Crystal  Space group  System  Theory  Remark  Result
La<sub>2</sub>O<sub>2</sub>S (01-11)/SiO<sub>2</sub> (100) (P4<sub>1</sub>2<sub>1</sub>2)  -  -  ML-r2SCAN+rVV10 with HSE06 band edges  -  VBM of La<sub>2</sub>O<sub>2</sub>S relative to SiO<sub>2</sub> 2.1 eV
Ba<sub>4</sub>TiIr<sub>3</sub>O<sub>14</sub>  R-3m, #166  neutral v<sub>O</sub>, O-rich  ML-r2SCAN meta-GGA  -  formation enthalpy 1.4 eV
amorphous Ge<sub>0.5</sub>Si<sub>0.5</sub>O<sub>1.22</sub>N<sub>0.52</sub> gate dielectric on 4H-SiC  -  -  ML-r2SCAN with hybrid band edges  a learned potential made the glass; this method failed a lab check  conduction-band offset ΔE<sub>c</sub> (Ge<sub>0.5</sub>Si<sub>0.5</sub>O<sub>1.22</sub>N<sub>0.52</sub> minus 4H-SiC) 1.0 eV
Sc2Pt3  C2/m  (001) surface  an ML model of the study of adsorption in HSE06 (starting from r2SCAN's structures)  -  HSE06 adsorption energy of N 0.3 eV
SrIn<sub>2</sub>P<sub>2</sub>  P2/m, #10  (30-1) slab, from the bulk band edges  ML-HSE06 hybrid DFT  -  IP 3.7 eV
BaSb2Te4  Cmcm  interstitial H  ML-DD-RSH-CAM  further charges may be stable  E(+/0) - E<sub>VBM</sub> 0.4 eV
CsRbC<sub>2</sub>O<sub>4</sub>  P2<sub>1</sub>/c, #14  -  ML-r2SCAN+rVV10  -  hole effective mass 14 m_0
BiAu3O6  C2/m  at 300 K  ML-r2SCAN meta-GGA  -  lattice contribution to thermal conductivity in the isotopically pure limit 4 W/m·K